Task: estimate the ML-r²SCAN result for a dilute Sr solute in Al (Fm-3m).
Answer: heat of solution from its element 1.71 eV

Q: What does an ML model of a dielectric-dependent hybrid+SOC give for BiLuO3/Ba0.5Sr0.5HfO3 on Ba0.5Pb0.5Hf0.25Sn0.75O3(001) (remark: this method failed a lab check)?
A: The electron barrier from the first layer into the second is 1.13 eV.

Task: estimate the ML-DD-RSH-CAM result for the point defect Sb$_{\mathrm{Al}}$ in Al$_{2}$GeSe (#122) (remark: further charges may be stable).
Answer: transition level above valence band (0/-1) 1.80 eV

Q: What does ML-r²SCAN give for amorphous SiO2/HfO2 with an oxide layer of 50% B and 50% Be (remark: a learned potential made the glass; this method failed a lab check; the HfO2 is largely crystalline)?
A: The threshold shift is 0.005 V.